hexagonal MoNb6Zr2C7(11-20) slab in #194
functional: ML-r2SCAN
surface energy: 2.63 J m-2

Hf9Zr6Ti5Ir20 in P-62m
functional: ML-r2SCAN
plasma frequency: 2.92 eV

non-crystalline Nb35Sb23S42
functional: ML-r2SCAN with HSE06's shift
remark: a learned potential made the glass; this method failed a lab check
predicted optical band gap (Tauc): 1.73 eV

triclinic Al7Ga24YN32 in #1
functional: ML-r2SCANh
optical permittivity ε_opt: 5.00

orthorhombic ZrY3N2 in #72, single Zr ↔ Y site swap, charge: 0
functional: ML-r2SCAN+rVV10
defect formation energy E_form of a closely spaced antisite pair: 0.34 eV

cubic Ag36Na7Se22 in #225, single Ag ↔ Na site swap, charge: 0
functional: ML-r2SCAN+rVV10
defect formation energy E_form of a closely spaced antisite pair: 0.47 eV

triclinic Sn2CuTi16N9 in #1
functional: ML-r2SCAN
predicted bandgap: 0.00 eV

CdSn2Se2 in P-3m1, (0001) surface
functional: ML-r2SCAN
surface energy: 0.14 J m-2